Surrogate-model predictions

compound  theory  work per unit area to separate the interface into two free surfaces [J m-2]
BaAg2 (011)/Ir (111)  ML-estimated r2SCAN+rVV10  2.5
Tc (0001)/FeNi3 (111)  ML-estimated r2SCAN+rVV10  4.8
AlB2-type YSi2 (11-20)/FeRh (100)  ML-estimated r2SCAN+rVV10  3.1
Ti (0001)/In (110)  ML-estimated r2SCAN+rVV10  2.7